Estimated by a model fitted to DFT

cubic YB6(110) on top of half-Heusler VFeSb(110) | ML-estimated r2SCAN+rVV10 (remark: this method failed a lab check: work of separation) | work of separation 3.67 J/m^2
hexagonal AuSn(10-10) on top of trigonal MgAl2C2(0001) | ML-estimated r2SCAN+rVV10 (remark: this method failed a lab check: work of separation) | work of separation 1.03 J/m^2
hexagonal Dy(0001) on top of tetragonal LuPO4(100) | ML-estimated r2SCAN+rVV10 (remark: this method failed a lab check: work of separation) | work of separation 1.32 J/m^2
I4/m Nb5Se4(100) on R-3c Ga2O3(01-12) | ML-estimated r2SCAN+rVV10 (remark: this method failed a lab check: work of separation) | work of separation 0.76 J/m^2
cubic ZrRu(110) on top of orthorhombic In4Te3(010) | ML-estimated r2SCAN+rVV10 (remark: this method failed a lab check: work of separation) | work of separation 1.24 J/m^2
trigonal MgCl2(0001) on top of monoclinic BeP2(11-1) | ML-estimated r2SCAN+rVV10 | work of separation 0.22 J/m^2
Cmcm LaRh(010) on Fm-3m NdTe(100) | ML-estimated r2SCAN+rVV10 | work of separation 1.01 J/m^2
tetragonal Y2BiO2(101) on top of trigonal La2O3(0001) | ML-estimated r2SCAN+rVV10 (remark: this method failed a lab check: work of separation) | work of separation 1.25 J/m^2
tetragonal TaP(001) on top of cubic RhSi(111) | ML-estimated r2SCAN+rVV10 | work of separation 4.84 J/m^2
Pm-3m Cu3Au(110) on Fm-3m Li3Sb(110) | ML-estimated r2SCAN+rVV10 (remark: this method failed a lab check: work of separation) | work of separation 1.84 J/m^2
Fm-3m Al(110) on P-3m1 SnS2(0001) | ML-estimated r2SCAN+rVV10 (remark: this method failed a lab check: work of separation) | work of separation 1.45 J/m^2
cubic Ca(100) on top of cubic MgSe(100) | ML-estimated r2SCAN+rVV10 (remark: this method failed a lab check: work of separation) | work of separation 0.96 J/m^2
orthorhombic Cu2SnTe3(010) on top of rhombohedral CsGeI3(11-20) | ML-estimated r2SCAN+rVV10 (remark: this method failed a lab check: work of separation) | work of separation 0.28 J/m^2
tetragonal MnO2(100) on top of perovskite SrBiO3(010) | ML-estimated r2SCAN+rVV10 | work of separation 2 J/m^2
hexagonal TaS2(0001) on top of tetragonal NbP(001) | ML-estimated r2SCAN+rVV10 | work of separation 2.97 J/m^2
tetragonal WSi2(001) on top of scheelite-type ZrGeO4(001) | ML-estimated r2SCAN+rVV10 (remark: this method failed a lab check: work of separation) | work of separation 2.14 J/m^2
fcc Cu(110) on top of orthorhombic PtGe2(110) | ML-estimated r2SCAN+rVV10 | work of separation 2.51 J/m^2
orthorhombic SrRuO3(010) on top of cubic AlP(100) | ML-estimated r2SCAN+rVV10 (remark: this method failed a lab check: work of separation) | work of separation 2.46 J/m^2
orthorhombic NiSi(001) on top of rhombohedral PdCoO2(01-12) | ML-estimated r2SCAN+rVV10 | work of separation 2.47 J/m^2
tetragonal VNi3(101) on top of cubic LaSe(100) | ML-estimated r2SCAN+rVV10 | work of separation 2.4 J/m^2
P4/mbm Ta3B2(100) on I4/mmm Bi2O2Se(103) | ML-estimated r2SCAN+rVV10 (remark: this method failed a lab check: work of separation) | work of separation 2.54 J/m^2
orthorhombic Sn2S3(101) on top of orthorhombic LaGaO3(100) | ML-estimated r2SCAN+rVV10 | work of separation 0.32 J/m^2
P63/mcm Sc5Ge3(10-10) on I4/mmm ZrAl3(101) | ML-estimated r2SCAN+rVV10 | work of separation 2.72 J/m^2
Pm-3m TaIr3(110) on Pnma Ru2Si(001) | ML-estimated r2SCAN+rVV10 | work of separation 6.14 J/m^2
Pm-3m BaSnO3(100) on P-421m BaTe3(001) | ML-estimated r2SCAN+rVV10 | work of separation 0.37 J/m^2
hexagonal Ta2AlC(0001) on top of rhombohedral NaErS2(0001) | ML-estimated r2SCAN+rVV10 (remark: this method failed a lab check: work of separation) | work of separation 0.67 J/m^2
I4/mcm Ta2B(001) on P-6m2 TaN(10-10) | ML-estimated r2SCAN+rVV10 | work of separation 4.32 J/m^2
L21 Co2FeAl(110) on top of hexagonal PtSn(10-10) | ML-estimated r2SCAN+rVV10 | work of separation 2.71 J/m^2
monoclinic PbTi3O7(100) on top of chalcopyrite CaGeN2(110) | ML-estimated r2SCAN+rVV10 | work of separation 1.39 J/m^2
hexagonal MoN(10-10) on top of bcc Na(110) | ML-estimated r2SCAN+rVV10 | work of separation 1.31 J/m^2
trigonal MgO2H2(0001) on top of cubic PrN(100) | ML-estimated r2SCAN+rVV10 | work of separation 0.72 J/m^2
Fd-3m HfMo2(100) on P4/nmm NdSF(001) | ML-estimated r2SCAN+rVV10 (remark: this method failed a lab check: work of separation) | work of separation 2.38 J/m^2